Estimates only: a machine-learned model predicted what each named method would give, and no value below is a calculation or measurement. Some random noise has been added.

System: an interface between ScB2 and Ge (001) containing a substitutional magnesium atom (remark: an idealized interface); functional: ML-DFT (r2SCAN); segregation energy (final minus initial energy as the dopant leaves the semiconductor interior for the best interface site): -2.1 eV.
Our ML-DFT (r2SCAN) estimate of the best-site segregation energy for one aluminum atom in place of a host Ge atom at the boundary between Ge (001) and a film of AlLaO3 (remark: an idealized interface; a learned potential made the glass) is about -2.93 eV.
For reference, the ML-DFT (r2SCAN) energy of segregation (dopant at the optimal interface site minus dopant in the semiconductor) for substitutional tellurium on the Si site at the interface that Si (001) forms with Sn0.6Zn0.4O1.6 (remark: an idealized interface; a learned potential made the glass) is -2.0 eV.
As for interstitial gold sitting between the CaO film and the Si (001) surface (remark: an idealized interface; a learned potential made the glass), the interfacial dopant segregation energy with ML-DFT (r2SCAN) comes out at -1.40 eV.
Here the segregation energy (minimum dopant energy over interface sites minus its energy within the semiconductor) for the alpha-FeSi2 (tetragonal)/Si (001) heterointerface hosting an extra molybdenum atom between lattice sites (remark: an idealized interface) is given by ML-DFT (r2SCAN) as -1.99 eV.
For the segregation energy (best interface site versus semiconductor bulk, negative values favour pile-up) of a substitutional indium atom at the buried interface of Pd2Ge-covered Si (111) (remark: an idealized interface), ML-DFT (r2SCAN) yields -1.48 eV.
The entry for tellurium occupying one Si site placed at the In0.9P0.1O1.6-on-Si (001) interface (remark: an idealized interface; a learned potential made the glass) records the ML-DFT (r2SCAN) interfacial segregation energy as -1.5 eV.
Within the ML-DFT (r2SCAN) approximation, the interface segregation energy (lowest-energy interface site minus semiconductor bulk site) for beryllium on a host lattice site at the boundary between Ge (001) and a film of Mg (remark: an idealized interface) takes the value about -0.5 eV.
